YCuSnS3 (space group Ama2); ML-HSE; electronic part of the relative permittivity (ε_el): 7.82
triclinic C₂H₇NdO₈S (space group P1̄, #2); ML-HSE; electronic part of the relative permittivity (ε_el): 2.56
orthorhombic TlBi₃O₄Br₂ (space group Amm2, #38); ML-r²SCAN; effective mass (holes): 1.60 m_0
rhombohedral ordered Mg₀.₂₅Zn₀.₇₅S (space group R3̄, #148); ML-r²SCAN; ε_∞ (r2SCAN): 4.90
BaSr7O8 (space group P-1); ML-r²SCAN; average linear thermal expansion coefficient at 300 K: 13.0 10⁻⁶/K
amorphous SiO2/HfO2 with an oxide layer of 75% Pm and 25% Y; ML-r²SCAN (remark: a learned potential made the glass; this method failed a lab check; the HfO2 is largely crystalline); threshold voltage shift: -0.521 V
Ag2GaBO4 (space group Pc), (011) surface; ML-r²SCAN; surface formation energy: 0.70 J/m^2
Zn5Co4 (space group I4/mmm), (001) surface; ML-r²SCAN; surface formation energy: 1.15 J/m^2
(111)-oriented cubic Ba₂IrAgZn₆ surface (space group Fm3̄m, #225); ML-r²SCAN; surface formation energy: 0.82 J/m^2
single-layer Sb₂Te₃ in contact with NbSe₂; ML-r²SCAN+rVV10 with HSE06 band edges (remark: this method failed a lab check); Schottky barrier to the conduction band: 0.55 eV
Co(0001) deposited on BeAl₂O₄(100) (olivine type); ML-r²SCAN+rVV10 with HSE06 band edges; Schottky barrier to the conduction band: 5.12 eV
orthorhombic HgBeSe₂ (space group Pna2₁, #33), Ni-for-Hg substitution; ML-HSE (remark: further charges may be stable); acceptor ionization energy (0/1-): 1.51 eV
rhombohedral Li₄BiSc₃S₈ (space group R3̄m, #166); ML-HSE; estimated energy band gap: 2.44 eV
MoSi₂ on a Ge(111) substrate; ML-r²SCAN; interface energy: 1.80 J/m^2
monoclinic Ba₆La₂Ga₄O₁₅ (space group P2₁/c, #14), Ga on the La site, at the chemical potential limit most favorable to the defect; ML-r²SCAN with HSE06 band edges (remark: further charges may be stable); defect formation energy E^f for a mid-gap Fermi level: 1.62 eV
two-layer Cu₂S₅; ML-r²SCAN+rVV10 (remark: this method failed a lab check); interfacial work of separation: 0.432 J/m^2